| Crystal | Symmetry | System | Theory | Remark | Result |
|---|---|---|---|---|---|
| Ca3Y9Ti18N22O10 | C2/c | - | ML-r2SCAN | - | formation energy from the elements -2.30 eV/atom |
| Zn2V2O7 | #227 | point defect H_{i} | ML-DD-RSH-CAM | further charges may be stable | (+/0) defect level above the top of the valence band 2.11 eV |
| NaCl (100) (Fm-3m) on SrMg2As2 (10-11) (P-3m1) | - | - | ML-r2SCAN+rVV10 with HSE06 band edges | - | ΔEv (NaCl relative to SrMg2As2) -4.19 eV |
| Nb6AgGa5 | #99 | - | ML-r2SCAN | - | formation energy from the elements -0.26 eV/atom |
| SmRhSe3 | #62 | point defect Br_{Se} | ML-DD-RSH-CAM | further charges may be stable; 4f levels left out | (+/0) defect level above the top of the valence band 0.79 eV |
| NaCuF3 | #9 | - | ML-r2SCAN | - | CBM effective mass 9.3 m_0 |
| Zr2Au2InBi | I-42d | at 300 K | ML-r2SCAN | - | lattice thermal conductivity κl in the absence of isotopic disorder 7.0 W/m-K |
| Na2LaNiSe2O9 | #12 | - | ML-r2SCAN | - | effective mass of a hole (m*h) 4.8 m_0 |
| amorphous Ag12Se88 | - | - | ML-r2SCAN+rVV10 | a learned potential made the glass | formation energy 0.09 eV/atom |
| KCu2NbSe4 | #40 | point defect Ni_{Cu} | ML-HSE06 | further charges may be stable | (+/0) defect level above the top of the valence band 0.40 eV |
| crystalline W3Mo on HfSiO4, with 4.5 O/nm² at the interface | - | - | ML-r2SCAN | a learned potential made the glass; this method failed a lab check | WF_eff 4.53 eV |
| La3CuS5 | #193 | point defect Vac_{S} | ML-DD-RSH-CAM | further charges may be stable | (+/0) defect level above the top of the valence band 1.86 eV |
| C16H14Cl3N3O | P-1 | - | ML-r2SCAN+rVV10 | - | estimated band-gap energy 3.03 eV |
| crystalline Zr3NbN4 on ZrO2 | - | - | ML-r2SCAN | a learned potential made the glass | unrelaxed W_sep 2.55 J/m² |
| IrO2 (110)–single-layer WSi2N4 interface | - | - | ML-r2SCAN+rVV10 with HSE06 band edges | this method failed a lab check | Schottky barrier height for electrons 2.16 eV |
| YCrMoO6 | P-31c | - | ML-r2SCAN+U | - | average linear thermal expansion coefficient at 300 K 5.9 ppm/K |